Approximate values: calculated results with some random noise added.

For reference, the approximate hybrid DFT (HSE06) metastable (+2/+1) thermodynamic transition level below the conduction band edge for a nearest-neighbor Sn<sub>Ga</sub>–C<sub>Ga</sub> pair in α-GaN is about 1.61 eV.
Our approximate r²SCAN+rVV10 with HSE06 band edges estimate of the conduction band offset E<sub>c</sub>(GeSe) − E<sub>c</sub>(Y<sub>3</sub>TaO<sub>7</sub>) for a film of Pnma GeSe (001) on C222<sub>1</sub> Y<sub>3</sub>TaO<sub>7</sub> (100) is 0.2 eV.
Within approximate PBE0, the (0/−2) thermodynamic transition level above the valence band edge for a nearest-neighbor Cu<sub>i</sub>–In<sub>Hf</sub> pair in baddeleyite-type HfO<sub>2</sub> (remark: the host may rearrange around In_Hf–Cu_i(-2)) comes to 5.97 eV.
With approximate hybrid DFT (HSE06), the (+3/+2) thermodynamic transition level above the valence band edge for a nearest-neighbor Ta<sub>Hf</sub>–C<sub>O</sub> pair in monoclinic HfO<sub>2</sub> (P2<sub>1</sub>/c) is about 2.64 eV.
The approximate PBE0 result for the (+3/+2) thermodynamic transition level above the valence band edge of a nearest-neighbor V<sub>O</sub>–F<sub>O</sub> pair in A-type La<sub>2</sub>O<sub>3</sub> is about 4.2 eV.
The value we adopt for the approximate r²SCAN+rVV10 with HSE06 band edges valence band offset E<sub>v</sub>(CuBSe<sub>2</sub>) − E<sub>v</sub>(Ba<sub>3</sub>P<sub>4</sub>) of a film of I-42d CuBSe<sub>2</sub> (110) on Fdd2 Ba<sub>3</sub>P<sub>4</sub> (010) is -1.1 eV.
The approximate DFT (r2SCAN) migration barrier ΔE<sub>m</sub> in all three dimensions (upper limit) for migration of the N<sub>O</sub>–V<sub>O</sub> pair in monoclinic ZrO<sub>2</sub> (q = +1) is about 2.12 eV.
Our approximate hybrid DFT (HSE06) estimate of the (−1/−3) thermodynamic transition level below the conduction band edge for Ba on Hf's site next to interstitial Li in monoclinic HfO2 (P21/c) (remark: at or just beyond a band edge in HSE06) is -0.4 eV.
Applied to boron hopping between interstitial positions in orthorhombic YF<sub>3</sub> (q = -1, unpaired electrons: 2) (remark: In HSE06 the form with 0 unpaired electrons is 0.13 eV lower, and its own barrier is 1.29 eV), approximate DFT (r2SCAN) gives the migration energy barrier E<sub>m</sub> parallel to the (1 0 0) plane as 1.52 eV.
Next is a nearest-neighbor V<sub>O</sub>–V<sub>Ge</sub> pair in alpha-quartz GeO<sub>2</sub> (remark: the host may rearrange around v_Ge–v_O(0); v_Ge–v_O(0) may not be converged; v_Ge–v_O can rearrange into a lower defect), where approximate DFT (r2SCAN) puts the metastable (0/−1) thermodynamic transition level above the valence band edge at about 3.00 eV.
Turning to F on O's site next to a vacancy of Zr in monoclinic ZrO2 (P21/c) (remark: F_O–v_Zr can rearrange into a lower defect), the approximate DFT (r2SCAN) metastable (−2/−3) thermodynamic transition level above the valence band edge amounts to 0.22 eV.
For a nearest-neighbor F<sub>i</sub>–Cl<sub>O</sub> pair in monoclinic ZrO<sub>2</sub> (P2<sub>1</sub>/c) (remark: the host may rearrange around F_i(0); F_i can rearrange into a lower defect), the E<sub>b</sub> for neutral defects (positive means attraction) expected from approximate hybrid DFT (HSE06) is about 4.84 eV.
Here the E<sub>b</sub> for neutral defects (positive means attraction) for a nearest-neighbor P<sub>N</sub>–In<sub>Ga</sub> pair in wurtzite GaN is given by approximate hybrid DFT (HSE06) as -0.40 eV.
If you need the metastable (−1/−2) thermodynamic transition level above the valence band edge for a nearest-neighbor Y<sub>Zr</sub>–La<sub>Zr</sub> pair in baddeleyite (ZrO<sub>2</sub>), approximate DFT (r2SCAN) gives about 0.20 eV.
The approximate DFT (r2SCAN) data give the segregation energy from bulk Si for Na as an interstitial at the interface of Ge on Si(111) (1.95×10¹⁴ per cm²) as -0.21 eV.
We report the approximate DFT (r2SCAN) substitutional impurity energy in the bulk of the germanium, referenced to the principal interfacial site for aluminum substituted for germanium or silicon at the interface of Ge grown on Si(110) (1.59×10¹⁴ per cm²) as about -0.1 eV.
For the segregation energy per defect of a Σ3(111) CSL boundary in Mo hosting oxygen in interstitial void no. 1, approximate r²SCAN (Ansatz, on a learned potential's structure, mesh ang: 32) yields -2.78 eV.
